Approximate values: calculated results with some random noise added.

Entry for a C–C defect pair (C<sub>O</sub>–C<sub>O</sub>) in α-quartz SiO<sub>2</sub> (P3<sub>2</sub>21) (remark: C_O–C_O(-2) has rearranged away from the named sites): approximate HSE06 (−/2−) defect level above the top of the valence band = about 6.95 eV.
If you need the (+/−) defect level above the top of the valence band for an Al–La defect pair (Al<sub>Si</sub>–La<sub>Zr</sub>) in zircon (ZrSiO<sub>4</sub>) (remark: the host may rearrange around Al_Si–La_Zr(+1)), approximate PBE0 gives 1.31 eV.
Based on approximate r2SCAN (VASP, relaxed, spin orbit: False), the ΔE<sub>seg</sub> (bulk reference) for substitutional Sb on Si site 1 of plane 5, with 4 Si nearest neighbors, in sample 14 of an amorphous Ti<sub>0.50</sub>Si<sub>0.50</sub> contact to Si is estimated at -0.1 eV.
For Co migration by the vacancy mechanism in Ru (P63/mmc, hcp, on Ru's site, paired with a vacancy of Ru), the approximate r2SCAN formation energy ΔE<sub>f</sub> per vacancy is 2.41 eV.
The entry for the Si<sub>0.5</sub>Ge<sub>0.5</sub>/Ge(001) heterojunction with an interfacial Ge or Si atom replaced by Ga (0.78×10¹⁴ atoms/cm²) (remark: the alloy is an ordered stand-in) records the approximate r2SCAN ΔE<sub>seg</sub> (Si<sub>0.5</sub>Ge<sub>0.5</sub> bulk → interface) as about -0.18 eV.
Here the VBM of CdS<sub>0.5625</sub>Se<sub>0.4375</sub> relative to Zn<sub>0.9375</sub>Cd<sub>0.0625</sub>S<sub>0.3125</sub>Te<sub>0.6875</sub> for the junction between CdSSe (Se fraction 0.4375) and Zn<sub>0.9375</sub>Cd<sub>0.0625</sub>S<sub>0.3125</sub>Te<sub>0.6875</sub>, coherently strained to (001)-oriented InP is given by approximate HSE06 with spin–orbit coupling as about -1.0 eV.
Approximate r2SCAN predicts the migration barrier height along [1 0 0] for Cu diffusing interstitially in ordered ferroelectric Hf<sub>0.5</sub>Zr<sub>0.5</sub>O<sub>2</sub> (charge state +2, unpaired electrons: 1) to be about 1.8 eV.
Question: For the S-substituted (11-21) grain boundary of Ru (large-volume site), what is the segregation energy per defect in approximate r2SCAN? Answer: about -1.8 eV.
The approximate r2SCAN+rVV10 with HSE06 band edges prediction for the VBM of SrZn<sub>2</sub>P<sub>2</sub> relative to SrWO<sub>4</sub> of SrZn<sub>2</sub>P<sub>2</sub>(0001) [P-3m1]/SrWO<sub>4</sub>(101) [I4<sub>1</sub>/a] is 3.59 eV.
Modelling a Σ9(114) grain boundary in W with O in hole 1, in a 2-fold cell with approximate HSE06 (Ansatz, on a learned potential's structure, coarse mesh), one finds that the segregation energy per defect is -2.65 eV.
Approximate HSE06 puts the pairing energy (N<sub>O</sub><sup>•••••</sup> + V<sub>O</sub><sup>••</sup> → (N<sub>O</sub>-V<sub>O</sub>)<sup>•••••••</sup>, positive means attraction) for a N–vacancy defect pair (N<sub>O</sub>–V<sub>O</sub>) in anatase TiO<sub>2</sub> (remark: N_O–v_O(+7) may not be converged; a level of N_O–v_O may be missing) at -0.7 eV.
We report the approximate r2SCAN energy change on moving the impurity from bulk silicon to the interface for Si<sub>0.5</sub>Ge<sub>0.5</sub> on (001) Si with Se substitution for either Ge or Si at the interface (0.84×10¹⁴ atoms/cm²) (remark: the alloy is an ordered stand-in) as -0.06 eV.
Here the segregation energy per defect for a Σ5(310) grain boundary in W with C in hole 1 is given by approximate r2SCAN (Ansatz, on a learned potential's structure, coarse mesh) as -2.59 eV.
Entry for a Li–O defect pair (Li<sub>Al</sub>–O<sub>N</sub>) in wurtzite AlN: approximate PBE0 (+/0) defect level above the top of the valence band = 0.88 eV.
The impurity energy in bulk Si<sub>0.5</sub>Ge<sub>0.5</sub> relative to bulk silicon for Si<sub>0.5</sub>Ge<sub>0.5</sub> on (001) Si with B substitution for either Ge or Si at the interface (1.69×10¹⁴ atoms/cm²) (remark: the alloy is an ordered stand-in), according to approximate r2SCAN, is -0.1 eV.
In approximate r2SCAN, the (2+/+) defect level above the top of the valence band associated with a C–C defect pair (C<sub>Ga</sub>–C<sub>Ga</sub>) in hexagonal GaN is about 2.08 eV.
Result for an Al–F defect pair (Al<sub>Si</sub>–F<sub>O</sub>) in alpha-quartz SiO<sub>2</sub> (P3<sub>2</sub>21) (remark: the host may rearrange around F_O(0)), approximate HSE06 level, pairing energy (neutral defects, positive means attraction): about 6.19 eV.
